# Predictions of a model fitted to DFT (not calculations)

ML-DFT (r2SCAN) run on BeCo2O4 [Fd-3m], at 300 K finished: median lifetime of the phonons responsible for heat conduction = 36 ps
ML-r2SCAN+rVV10 run on NbHSe2 [R3m], T = 300 K finished: median lifetime of the phonons responsible for heat conduction = 30 ps
ML-DFT (r2SCAN) run on BaNd2ZnO5 [I4/mcm], T = 300 K finished: median lifetime of the phonons responsible for heat conduction = 7 ps
ML-r2SCAN+rVV10 run on Ba2FeSbO5 [Pnma], at 300 K finished: median lifetime of the phonons responsible for heat conduction = 13 ps
ML-DFT (r2SCAN) run on Na5Eu4Si4O16F [I-4], T = 300 K finished: median lifetime of the phonons responsible for heat conduction = 5 ps
ML-DFT (r2SCAN) run on K5Pr4Sn4O16F [I-4], T = 300 K finished: median lifetime of the phonons responsible for heat conduction = 11 ps
ML-DFT (r2SCAN) run on Ag3BiMg2O6 [C2/m], T = 300 K finished: median lifetime of the phonons responsible for heat conduction = 25 ps
ML-r2SCAN+rVV10 run on Mg4Cd4Te3Se3S2 [P-1], T = 300 K finished: median lifetime of the phonons responsible for heat conduction = 40 ps
ML-DFT (r2SCAN) run on NiMgO2 [I41/amd], at 300 K finished: median lifetime of the phonons responsible for heat conduction = 60 ps
ML-r2SCAN+U run on Ti4SbH18Au3F6 [R-3], T = 300 K finished: median lifetime of the phonons responsible for heat conduction = 4.1 ps
ML-DFT (r2SCAN) run on Gd2Cu2O5 [Cc], T = 300 K finished: median lifetime of the phonons responsible for heat conduction = 12 ps
ML-r2SCAN+U run on PbMn2(As2O7)2 [P-1], T = 300 K finished: median lifetime of the phonons responsible for heat conduction = 2.5 ps
ML-DFT (r2SCAN) run on NaPr2CeO6 [P21/c], T = 300 K finished: median lifetime of the phonons responsible for heat conduction = 10 ps
ML-r2SCAN+rVV10 run on SnF2 [C2/m], T = 300 K finished: median lifetime of the phonons responsible for heat conduction = 2.9 ps
ML-r2SCAN+rVV10 run on Sr5TeS4 [I-42m], T = 300 K finished: median lifetime of the phonons responsible for heat conduction = 11 ps
ML-DFT (r2SCAN) run on In7AlP8 [F-43m], T = 300 K finished: median lifetime of the phonons responsible for heat conduction = 194 ps
ML-DFT (r2SCAN) run on KLaO2 [Cm], at 300 K finished: median lifetime of the phonons responsible for heat conduction = 7 ps
ML-r2SCAN+rVV10 run on Ca3Te2Se [Immm], T = 300 K finished: median lifetime of the phonons responsible for heat conduction = 21 ps
ML-DFT (r2SCAN) run on MgWO4 [I41/a], T = 300 K finished: median lifetime of the phonons responsible for heat conduction = 2.7 ps
ML-r2SCAN+U run on Rb2UF6 [P-62m], T = 300 K finished: median lifetime of the phonons responsible for heat conduction = 5 ps
ML-DFT (r2SCAN) run on C14H15ClN2O [P-1], T = 300 K finished: median lifetime of the phonons responsible for heat conduction = 4 ps
ML-r2SCAN+U run on SiONH [P-62c], T = 300 K finished: median lifetime of the phonons responsible for heat conduction = 9 ps
ML-DFT (r2SCAN) run on alpha-PbO2-type MgF2, T = 300 K finished: median lifetime of the phonons responsible for heat conduction = 5 ps
ML-DFT (r2SCAN) run on HfGeO4 [I-4m2], T = 300 K finished: median lifetime of the phonons responsible for heat conduction = 16 ps
ML-DFT (r2SCAN) run on CsNbN2 [Fd-3m], T = 300 K finished: median lifetime of the phonons responsible for heat conduction = 1.4 ps
ML-r2SCAN+U run on As2P2S3O3 [P21/m], T = 300 K finished: median lifetime of the phonons responsible for heat conduction = 6 ps
ML-r2SCAN+rVV10 run on C8H2Cl5N [P21/m], T = 300 K finished: median lifetime of the phonons responsible for heat conduction = 5 ps
ML-DFT (r2SCAN) run on AlVO4 [Pbcn], T = 300 K finished: median lifetime of the phonons responsible for heat conduction = 3.1 ps
ML-r2SCAN+U run on BaMn(AsO4)2 [P-3], at 300 K finished: median lifetime of the phonons responsible for heat conduction = 3.4 ps
ML-r2SCAN+rVV10 run on PbOS [C2/m], T = 300 K finished: median lifetime of the phonons responsible for heat conduction = 6 ps
ML-DFT (r2SCAN) run on Ba4ZnGa2S6F4 [Cmce], T = 300 K finished: median lifetime of the phonons responsible for heat conduction = 14 ps
ML-DFT (r2SCAN) run on ScNbO4 [P3121], T = 300 K finished: median lifetime of the phonons responsible for heat conduction = 2.9 ps